| formula | space group | functional | result |
|---|---|---|---|
| ThAgPdNCl$_7$ | Pmc2$_1$ | ML-r2SCAN+rVV10 | m$_h$ 4.3 m_0 |
| YCu$_2$ScO$_4$ | P2/m | ML-r2SCAN+rVV10 | m$_h$ 2.58 m_0 |
| CoBr$_3$·3H$_2$O | P2$_1$/c | ML-r2SCAN+U+rVV10 | m$_h$ 3.17 m_0 |
| Ba$_2$MnRuO$_6$ | C2/m | ML-r2SCAN+U | m$_h$ 2.86 m_0 |
| IrSbS | P2$_1$3 | ML-r2SCAN+D4, without spin-orbit coupling, averaged at 300 K | average hole effective mass 0.52 m_0 |
| SrCdC$_2$O$_6$ | P$\bar{1}$ | ML-r2SCAN+rVV10 | m$_h$ 3.4 m_0 |
| C$_{12}$H$_{16}$I$_2$N$_2$Na$_2$O$_7$S$_2$ | C2 | ML-r2SCAN+rVV10 | m$_h$ 8.7 m_0 |
| Ag$_2$PbCdBr$_6$ | R3 | ML-r2SCAN+rVV10 | m$_h$ 1.54 m_0 |
| C$_6$H$_{12}$MgO$_{14}$P$_2$ | P$\bar{1}$ | ML-r2SCAN+rVV10 | m$_h$ 10.3 m_0 |
| Be4Al3Co3SeO12 | P-1 | ML-DFT-r2SCAN | m$_h$ 7.7 m_0 |
| K$_2$Li$_3$InO$_4$ | Pnnm | ML-DFT-r2SCAN | m$_h$ 4.2 m_0 |
| Ca2Sn3O8 | R-3m | ML-DFT-r2SCAN | m$_h$ 3.9 m_0 |
| MgIn$_2$TeSe$_3$ | P1 | ML-r2SCAN+rVV10 | m$_h$ 0.75 m_0 |
| Ba$_2$Cr$_3$SnSb$_4$O$_{18}$ | I4/mmm | ML-r2SCAN+U | m$_h$ 7.7 m_0 |
| RbInGa$_2$Cl$_8$ | P$\bar{3}$ | ML-r2SCAN+rVV10 | m$_h$ 4.3 m_0 |
| Si$_2$O$_5$ | Pmmn | ML-r2SCAN+U+rVV10 | m$_h$ 4.1 m_0 |
| Na$_2$ThN$_2$ | P$\bar{3}$m1 | ML-DFT-r2SCAN | m$_h$ 1.65 m_0 |
| LiSr$_2$F$_5$ | P4$_2$/nbc | ML-DFT-r2SCAN | m$_h$ 6.2 m_0 |
| Sr$_3$Ti$_2$VO$_9$ | C2/m | ML-r2SCAN+U | m$_h$ 4.1 m_0 |
| AgScTe$_2$ | P3m1 | ML-r2SCAN+rVV10 | m$_h$ 0.41 m_0 |
| RbZnSb | P6$_3$/mmc | ML-r2SCAN+rVV10 | m$_h$ 0.323 m_0 |
| BaEr$_2$CoO$_5$ | Pnma | ML-r2SCAN+U | m$_h$ 19.5 m_0 |
| Sr$_2$(OH)$_2$BrCl | P3m1 | ML-DFT-r2SCAN | m$_h$ 3.3 m_0 |
| Ca$_2$FeCu$_2$Ag$_4$F$_{15}$ | P2$_1$ | ML-r2SCAN+U | m$_h$ 12.9 m_0 |
| La$_3$Ga$_2$BO$_9$ | P$\bar{3}$m1 | ML-DFT-r2SCAN | m$_h$ 1.76 m_0 |
| Tl22H30N2O12 | P-1 | ML-r2SCAN+rVV10 | m$_h$ 1.59 m_0 |
| Cd$_2$NiBr$_6$ | P$\bar{3}$1m | ML-r2SCAN+U+rVV10 | m$_h$ 2.19 m_0 |
| Ba$_2$PdHfO$_6$ | Fm$\bar{3}$m | ML-DFT-r2SCAN | m$_h$ 3.15 m_0 |
| Sn(SeO4)2 | P-3 | ML-DFT-r2SCAN | m$_h$ 8.9 m_0 |
| C22H18CuEr2As2O18 | P-1, no. 2 | ML-r2SCAN+rVV10 | m$_h$ 26.0 m_0 |
| Na$_3$Fe$_2$CoAg$_5$Cl$_{16}$ | P1 | ML-r2SCAN+U+rVV10 | m$_h$ 3.9 m_0 |
| Ca$_4$Nb$_4$Ge$_7$IrO$_{28}$ | P2$_1$2$_1$2$_1$ | ML-DFT-r2SCAN | m$_h$ 16.6 m_0 |